# Neural-network predictions for possibly hypothetical materials

[ML-r2SCAN+rVV10] orthorhombic hafnium molybdate: atomic volume = 16 Å³ per atom
[ML-r2SCAN+rVV10] C17F16Br2N2 (space group P21): energy offset of the second conduction band from the first = 0.1 eV
[ML-r2SCAN+U] VTi2Sc11LaO24 (space group Fdd2): v_t = 4.2 km s⁻¹
[ML-r2SCAN meta-GGA] GaAl4Sb5 (space group Cmc21): Θ_D from the first moment of the phonon DOS = 358 K
[ML-r2SCAN meta-GGA] Nb5GeC2 (space group I4/mcm): ε_2 at 0.75 eV excluding the intraband (Drude) term = 51
[ML-r2SCAN meta-GGA] AgWSnSi (space group F-43m): ε_2 at 0.5 eV excluding the intraband (Drude) term = 30
[ML-r2SCAN meta-GGA] Si4CoP (space group P4/mcc): elastic tensor component C66 = 81 GPa
[ML-r2SCAN meta-GGA] Y3Ti3AlSi2H (space group Pm): optical absorption per unit volume of a small spherical particle in water between 400 and 700 nm = 17 μm²/μm³
[ML-r2SCAN meta-GGA] Y3Ni3Si (space group C2/m): optical reflectivity R at 450 nm = 50 %
[ML-r2SCAN meta-GGA] Sn2PdRu3La2 (space group P3m1): ⟨ε_2^inter⟩ (800–2500 nm) = 34
[ML-r2SCAN meta-GGA] W12Pd2Sn9LaSr6 (space group P3m1): cohesive energy E_c including the spin-orbit interaction = 5.0 eV atom⁻¹
[ML-r2SCAN meta-GGA] CdCaP (space group I4/mmm): reflectance at the dip = 32 %
[ML-r2SCAN meta-GGA] PtAuMn (space group Pmm2): μ_0M_s = 0.00 T
[ML-r2SCAN meta-GGA] Pt2NbTi5 (space group P-4m2): largest principal plasma frequency = 3.1 eV
[ML-r2SCAN meta-GGA] Cu4ZrNb2Ge4 (space group Immm): E_coh = 4.8 eV atom⁻¹
[ML-r2SCAN meta-GGA] Ga3PdBa3Ge2 (space group P-62m): estimated E_g^SOC = 0.0 eV